Calculated results with some random noise added

ordered ferroelectric HfZrO₄ (space group Pc), interstitial argon diffusion, q = 0 / approximate HSE06 (remark: r2SCAN's barrier changed by -0.35 eV from the smaller supercell to the larger, so it may not be converged in the cell's size) / migration barrier height along [0 0 1] 1.15 eV
rutile TiO₂ (space group P4₂/mnm), migration of the F(O)–V(O) pair, q = +3 / approximate r²SCAN (remark: The guest and the vacancy have formal charges of one sign, so they may repel, and be kept together only by the definition) / Em (3D) 1.32 eV
monoclinic HfO₂ (space group P2₁/c), interstitial indium diffusion, q = +3 / approximate r²SCAN / migration energy in the (1̄ 0 2) plane 2.28 eV
rhombohedral LiTaO₃ (space group R3c), interstitial nitrogen diffusion, q = -3 / approximate r²SCAN / Em (3D) 0.99 eV
zinc-blende ZnTe (space group F4̄3m), migration of the Na(Zn)–V(Zn) pair, q = -3 / approximate r²SCAN (remark: The guest and the vacancy have formal charges of one sign, so they may repel, and be kept together only by the definition; In r2SCAN a form with the empty site further from the guest, or the host further rearranged, lies up to 0.2 eV below the lowest compact form) / Em (3D) 1.59 eV
SiC (space group F-43m), Ru migration by the interstitial mechanism, 3C, charge +2 / approximate r²SCAN / Em (3D) 3.85 eV